Neural-network predictions (not first-principles results)

With ML-r²SCAN+rVV10, we obtain for TiGeF$_8$ (01$\bar{1}$2) (R$\bar{3}$) an IP of 10.27 eV.

With ML-r²SCAN, we obtain for CsUNbO$_6$ (100) (P2$_1$/c) an IP of 4.87 eV.

With ML-r²SCAN+rVV10, we obtain for MgGa$_2$SnN$_4$ (100) (I$\bar{4}$) an IP of 5.10 eV.

With ML-r²SCAN, we obtain for the (10$\bar{1}$0) face of calcium oxide (CaO) (P6$_3$mc) an IP of 3.89 eV.

With ML-r²SCAN, we obtain for the (120) surface of La2ZrO5 (P-1) an IP of 5.60 eV.

Calculations on LiCdGaTe$_3$ (301) (C222$_1$) with ML-r²SCAN+rVV10 yield an IP of 5.59 eV.

Calculations on La$_3$AlO$_6$ (130) (Cmc2$_1$) with ML-r²SCAN yield an IP of 4.60 eV.

With ML-r²SCAN, we obtain for the (100) surface of CuAs2O6 (C2/c) an IP of 7.79 eV.

With ML-r²SCAN, we obtain for the (011) face of aluminum arsenate (AlAsO$_4$) (P2$_1$/c) an IP of 8.45 eV.

Calculations on K$_2$Tb$_4$Cu$_4$Se$_9$ (010) (P$\bar{1}$) with ML-r²SCAN (remark: 4f levels left out) yield an IP of 3.85 eV.

Calculations on Li$_2$CeN$_2$ (0001) (P$\bar{3}$m1) with ML-r²SCAN+rVV10 yield an IP of 2.79 eV.

Calculations on ordered Zn$_{0.75}$Mg$_{0.25}$Te (102) (I$\bar{4}$2m) with ML-r²SCAN+rVV10 yield an IP of 5.60 eV.

With ML-r²SCAN, we obtain for the (100) surface of MgZrN2 (I41/amd) an IP of 4.11 eV.

Calculations on ordered Ge$_{0.4375}$Si$_{0.5625}$ (12$\bar{1}$) (Pm) with ML-r²SCAN yield an IP of 5.01 eV.

Calculations on CaZnTi$_2$O$_6$ (001) (C2/c) with ML-r²SCAN yield an IP of 6.52 eV.

With ML-r²SCAN, we obtain for the (100) surface of Rb3BiF6 (P21/c) an IP of 6.00 eV.

With ML-r²SCAN, we obtain for the (100) surface of Na2ZnGeTe4 (I-42m) an IP of 5.56 eV.

With ML-r²SCAN+D4, we obtain for InAlO$_3$ (11$\bar{1}$) (C2/c) an IP of 6.84 eV.

With ML-r²SCAN, we obtain for KCeSnSe$_4$ (101) (P4/nbm) an IP of 4.46 eV.

Calculations on NaLi$_2$RhH$_6$ (10$\bar{1}$3) (P$\bar{3}$m1) with ML-r²SCAN yield an IP of 5.29 eV.

Calculations on the (102) surface of CaNiS2 (I-42d) with ML-r²SCAN+rVV10 yield an IP of 4.81 eV.

With ML-GGA-PBEsol, we obtain for Bi$_2$Al$_4$Se$_9$ (100) (Pbam) an IP of 5.21 eV.

Calculations on Bi$_2$Ca$_9$Te$_6$ (110) (I2$_1$3) with ML-r²SCAN+rVV10 yield an IP of 4.20 eV.

With ML-r²SCAN+rVV10, we obtain for CsGa$_{11}$Sb$_{12}$ (100) (C2) an IP of 2.88 eV.

With ML-r²SCAN, we obtain for Al$_2$HfSe$_5$ (20$\bar{1}$) (C2/m) an IP of 5.97 eV.

Calculations on Rb$_3$HgO$_2$F$_2$ (010) (Immm) with ML-r²SCAN+rVV10 yield an IP of 3.23 eV.

With ML-r²SCAN, we obtain for Sr$_{24}$Hf$_5$TiO$_{36}$ (310) (Fd$\bar{3}$m) an IP of 3.50 eV.

With ML-r²SCAN+rVV10, we obtain for BaW$_3$Se$_4$O$_3$ (0001) (P$\bar{3}$m1) an IP of 2.55 eV.

Calculations on Ba$_2$ThTiO$_6$ (103) (P4/mmm) with ML-r²SCAN yield an IP of 5.39 eV.

With ML-r²SCAN, we obtain for Cs$_3$Te$_2$H$_3$SeO$_{12}$ (01$\bar{1}$2) (R3m) an IP of 6.01 eV.

With ML-r²SCAN+U, we obtain for CuMgTe$_4$O$_{10}$ (321) (I23) an IP of 6.15 eV.

Calculations on KMgAs (001) (P4/nmm) with ML-r²SCAN yield an IP of 2.05 eV.